# Values estimated by a neural network for real and hypothetical materials

Calculations on monoclinic Sr9Ti4Sn8O6 in C2/m, #12 with ML-r2SCAN meta-GGA yield a G of 33.6 GPa.